Surrogate-model predictions

{"compound": "Cu₆Sn₅ (001) covered by RhTe (101̄0)", "method": "surrogate r2SCAN+rVV10", "separation work [J/m²]": 1.26}
{"compound": "Mg₂Si (110) covered by RuSi (100)", "method": "surrogate r2SCAN+rVV10", "separation work [J/m²]": 2.45}
{"compound": "C2 Ni5Ge3(110) on Pnnm Pd2B(101)", "method": "surrogate r2SCAN+rVV10", "separation work [J/m²]": 2.9}
{"compound": "I4/mmm TiAl3(112) on Pm-3m NdZn(110)", "method": "surrogate r2SCAN+rVV10", "separation work [J/m²]": 2.41}
{"compound": "Ru₅Si₃ (010) covered by Cu (100)", "method": "surrogate r2SCAN+rVV10", "separation work [J/m²]": 3.62}
{"compound": "TiRe (110) covered by YB₁₂ (110)", "method": "surrogate r2SCAN+rVV10", "separation work [J/m²]": 5.62}
{"compound": "R-3m NaScO2(0001) on P63mc ZnO(0001)A", "method": "surrogate r2SCAN+rVV10", "separation work [J/m²]": 1.52}
{"compound": "Ti₃O (0001) covered by Os (0001)", "method": "surrogate r2SCAN+rVV10", "separation work [J/m²]": 6.29}
{"compound": "Li (110)/δ-MoN-type MoN (0001) interface", "method": "surrogate r2SCAN+rVV10", "remark": "this method has passed no lab check, and failed one on pairs that react", "ideal work of separation (W_sep) [J/m²]": 3.32}
{"compound": "Co₂AlSi₂ (011̄1) covered by HfIr₃ (100)", "method": "surrogate r2SCAN+rVV10", "separation work [J/m²]": 5.53}
{"compound": "Ca (001)/Ca-terminated orthorhombic perovskite-type CaSnO₃ (010) interface", "method": "surrogate r2SCAN+rVV10", "remark": "this method failed a lab check: a work of adhesion's change between two substrates", "ideal work of separation (W_sep) [J/m²]": 1.06}
{"compound": "P6/mmm YSi2(10-10) on Fm-3m ScAs(100)", "method": "surrogate r2SCAN+rVV10", "separation work [J/m²]": 1}